Properties predicted by machine learning for known or invented materials:

ML-HSE06 run on tetragonal ordered Ga₀.₂₅Al₀.₇₅Sb in I4̄2m finished: estimated Eg = 1.4 eV
ML-HSE06 run on monoclinic O6 Ti1 Zr2 in Cc finished: estimated Eg = 4.9 eV
ML-HSE06 run on triclinic C₂₄H₂₂ClNO₃ in P1 finished: estimated Eg = 3.8 eV
ML-HSE06 run on orthorhombic Al2 Cs2 Li2 O11 P2 Rb2 in Pnma finished: estimated Eg = 6.1 eV